crystal & space group & system & method & remark & result \\
\hline
trigonal Bi$_3$Fr$_2$AtSe$_5$ & P$\bar{3}$m1 & - & ML-r2SCAN+rVV10 & - & formation energy -0.8 eV/atom \\
Cs3IO5 & Cmcm & P on O's site & ML-r2SCAN with HSE06 band edges & further charges may be stable & transition level above valence band (0/-1) 3.0 eV \\
Cu2ZnSiS4 & Pmn21 & neutral Si vacancy, Si-rich & ML-DFT-r2SCAN & - & formation energy 4.4 eV \\
interface of Si$_{0.65625}$Ge$_{0.3125}$Sn$_{0.03125}$ with GaAs, (110) orientation, at the in-plane lattice constant of GaAs & - & - & ML-HSE06 + SOC & this method failed a lab check & electron barrier from the first layer into the second 0.2 eV \\